a Sr₈Y₆Si₂Te₃N₂₀(1 1 1) slab (space group Fmm2) was studied in ML-r²SCAN, where its ionisation energy equals 3.27 eV.
Within ML-r²SCAN, Lu₈Cu₇S₁₅ (space group Pm) is found to have an E_f of -1.58 eV/atom.
Within ML-PBEsol, InPd₆TlH₂ (space group P4/mmm) is found to have an E_f of -0.32 eV/atom.
ZrNCl monolayer supported on Cd(0001) was studied in ML-r²SCAN+rVV10 with HSE06 band edges (remark: this method failed a lab check), where its n-type SBH equals 0.12 eV.
Within ML-r²SCAN+rVV10, the (100) surface of RhY2 (space group P21/c) is found to have a work function of 2.98 eV.
Within ML-r²SCAN+rVV10, Bi₂Se₃ monolayer supported on VN(100) is found to have a work of separation without relaxation of 0.56 J/m^2.
Zr₂Ti₂In (space group I4/mmm) was studied in ML-r²SCAN, where its E_f equals -0.16 eV/atom.
Within ML-r²SCAN, SrCoZnGe2 (space group I-4m2) is found to have an electron-phonon resistivity at 300 K of 43.5 micro-ohm cm.
A neutral Sb-site vacancy in CsSi₂₇Sb₃ (space group Cmmm) (Sb-rich limit) was studied in ML-r²SCAN+rVV10, where its formation enthalpy equals 2.18 eV.
the GaSb–In₀.₁₂₅Al₀.₅₆₂₅Ga₀.₃₁₂₅As₀.₃₇₅Sb₀.₆₂₅ heterointerface, coherently strained to (110)-oriented AlAs₀.₃₁₂₅Sb₀.₆₈₇₅ was studied in ML-HSE06 + spin-orbit coupling (remark: this method failed a lab check), where its valence band offset ΔEv (positive if lower in In₀.₁₂₅Al₀.₅₆₂₅Ga₀.₃₁₂₅As₀.₃₇₅Sb₀.₆₂₅) equals 0.54 eV.
Within ML-r²SCAN, amorphous Fe₀.₇₆Te₀.₁₅P₀.₀₉ (remark: a learned potential made the glass) is found to have an energy of formation from the elements of 0.04 eV/atom.
Within ML-HSEsol, MnCu₂Re₆O₂₄ (space group P31m) is found to have a predicted E_gap of 2.62 eV.